orthorhombic Ag2 Be1 F4 (space group Pnma), T = 300 K by ML-DFT (r2SCAN) → isotopically pure lattice thermal conductivity 0.78 W/m·K
amorphous Si58Bi18Ti12Lu12 oxide by ML-DFT (r2SCAN) (remark: a learned potential made the glass) → static relative permittivity εr 8.8
LuBeGaRh3 (space group P4/mbm), (201) surface by ML-DFT (r2SCAN) → work function Φ 4.19 eV
MgF2(100) [P42/mnm]/YCuO2(10-10) [P63/mmc] heterojunction by ML-r2SCAN+rVV10 with HSE06 band edges → ΔEv (film relative to the substrate) -5.08 eV